{"formula": "CuAl", "sg": "C2/m, No. 12", "case": "Al and Cu on each other's sites, charge: 0", "xc": "ML-r²SCAN", "swap energy ΔE_swap for two nearby atoms [eV]": 0.93}
{"formula": "Mn13Fe6Ge9", "sg": "P-6m2, No. 187", "case": "(0001) surface plane", "xc": "ML-r²SCAN", "work function Φ [eV]": 4.11}
{"formula": "Ca12Hf3Sn3Te6O5", "sg": "P3m1", "xc": "ML-HSE06", "predicted energy gap [eV]": 0.05}
{"formula": "Cs3NaMo2S8", "sg": "P-3m1, No. 164", "xc": "ML-r²SCAN+rVV10", "hole effective mass m_p* [m0]": 2.06}